| compound | symmetry | system | functional | remark | result |
|---|---|---|---|---|---|
| In2Nb2Sr3BaO12 | Cm, monoclinic | indium antisite on the strontium site, growth conditions most conducive to defect formation | ML-r2SCAN with HSE06 band edges | further charges may be stable | charge-state -1 formation energy (E_F at the VB maximum) 5.04 eV |
| Pd4Sn14Ca3Ba3N4 | C2/m, monoclinic | - | ML-r2SCAN | - | lowest bare plasma energy over all polarisations 1.28 eV |
| MgAg2Sn10 | Fmmm | - | ML-r2SCAN | - | 700–1350 nm absorption cross section per volume of a sphere in water in the small-particle limit 1.82 μm²/μm³ |
| AlRu3Hf2 | P63/mmc, hexagonal | - | ML-r2SCAN | - | T_vis of a 10 nm film 16.8 % |